# Properties predicted by machine learning for real and hypothetical materials

| formula | symmetry | theory | shear modulus [GPa] |
|---|---|---|---|
| Ca3Zn3Ag8Au4 | Cmcm | ML-r²SCAN | 23.3 |
| low-temperature Li3AsO4 | - | ML-r2SCAN+rVV10 | 41.5 |
| ordered CaHf0.5Zr0.5S3 | P21/c | ML-r²SCAN | 42.8 |
| Na2CuTaNb2O6 | R-3m | ML-r²SCAN | 88 |
| Ta5W4Rh | P4/mmm | ML-r²SCAN | 80 |
| Li18N19 | C2 | ML-r²SCAN | 37.0 |
| Zn2ZrN2 | P63mc | ML-r2SCAN+rVV10 | 75 |
| CoMo2MnO6 | R3 | ML-r2SCAN+U | 58 |
| Ba2Cd3Ni2S7 | P-1 | ML-r²SCAN | 19.6 |
| HoCrSi | P4/nmm | ML-r²SCAN | 61 |
| ScAuGe | P-62m | ML-r²SCAN | 57 |
| Hf12Fe2Ni15Pd4 | R-3 | ML-r²SCAN | 51 |